Surrogate-model predictions

Q: What does ML-r2SCAN+rVV10 give for Fm-3m PbTe(110) on Fm-3m KCl(110)?
A: The work of separation is 0.54 J/m².

Q: What does ML-r2SCAN+rVV10 give for the monoclinic Hf2Te(001)/monoclinic TiO(001) interface?
A: The work of separation is 1.66 J/m².

Task: estimate the ML-r2SCAN+rVV10 result for Pmn21 Cu3PSe4(010) on Fdd2 PdF4(110).
Answer: work of separation 1.02 J/m²

Task: estimate the ML-r2SCAN+rVV10 result for the cubic Cu3Au(110)/tetragonal ZnF2(110) interface (remark: this method failed a lab check: work of separation).
Answer: work of separation 0.76 J/m²

Q: What does ML-r2SCAN+rVV10 give for the cubic HfC(100)/monoclinic Pt3Si(10-1) interface?
A: The work of separation is 2.84 J/m².

Q: What does ML-r2SCAN+rVV10 give for the hexagonal Mg(10-10)/orthorhombic CsCuO(100) interface (remark: this method failed a lab check: work of separation)?
A: The work of separation is 0.71 J/m².

Task: estimate the ML-r2SCAN+rVV10 result for the fcc Au(100)/β-K2SO4(001) interface (remark: this method failed a lab check: work of separation).
Answer: work of separation 0.33 J/m²

Q: What does ML-r2SCAN+rVV10 give for Pm-3m FeCo(110) on I-42d CuAlTe2(110) (remark: this method failed a lab check: work of separation)?
A: The work of separation is 1.87 J/m².

Task: estimate the ML-r2SCAN+rVV10 result for Cmcm TaB(001) on Fm-3m Rh(111).
Answer: work of separation 5.25 J/m²

Q: What does ML-r2SCAN+rVV10 give for the hexagonal GaN(0001)B/cubic ZrO2(111) interface?
A: The work of separation is 1.99 J/m².

Q: What does ML-r2SCAN+rVV10 give for P63/mmc NiSb(0001) on Cmcm TiSi2(021)?
A: The work of separation is 3.46 J/m².

Task: estimate the ML-r2SCAN+rVV10 result for Pm-3n Cr3Si(110) on Pm-3m ZrRu(100).
Answer: work of separation 5.32 J/m²

Task: estimate the ML-r2SCAN+rVV10 result for the orthorhombic CoGe2(110)/rhombohedral NiS(02-21) interface.
Answer: work of separation 2.16 J/m²

Q: What does ML-r2SCAN+rVV10 give for the orthorhombic Zn2SnO4(001) [spinel (100)]/cubic InAs(100) interface?
A: The work of separation is 1.48 J/m².

Q: What does ML-r2SCAN+rVV10 give for the cubic Li2S(110)/cubic NaCl(110) interface?
A: The work of separation is 0.78 J/m².

Q: What does ML-r2SCAN+rVV10 give for the rutile IrO2(100)/cubic NbC(100) interface?
A: The work of separation is 2.92 J/m².